# A fitted model's guesses for materials that may not exist

With ML-r2SCAN+rVV10, we obtain for La6AsGe2Se3 in C2/m a R at λ = 450 nm of 30.9 %. Calculations on ZnPdSr3 in P21/m with ML-DFT-r2SCAN yield a R at λ = 450 nm of 45.3 %. Calculations on IrCrLaTi in F-43m with ML-DFT-r2SCAN yield a R at λ = 450 nm of 51.6 %. With ML-r2SCAN+U, we obtain for PbFeSr2O6 in Fm-3m a R at λ = 450 nm of 21.6 %.